Machine-learning estimates, not calculations

formula  space group  case  functional  result
polar orthorhombic HfO2  -  Nb occupying one Hf site directly beside a single B atom replacing Hf  ML-estimated HSE06  binding energy for B_Hf(-2) + Nb_Hf(-1) → B_Hf–Nb_Hf(-3) 0.11 eV
monoclinic ZrO2  P21/c  nearest-neighbor pair of a Mn interstitial and Sr on the Zr site  surrogate HSE06  binding energy (positive if they attract) (between neutral defects) 4.83 eV
zinc-blende GaAs  -  Ag on Ga's site next to C on Ga's site  surrogate HSE06  association energy for Ag_Ga(-2) + C_Ga(+1) → Ag_Ga–C_Ga(-1) 0.91 eV
α-Al2O3  -  Cr_i-Cu_i complex  estimated HSE06  pair binding energy (Cr_i(+2) + Cu_i(+2) → Cr_i–Cu_i(+4)) -0.98 eV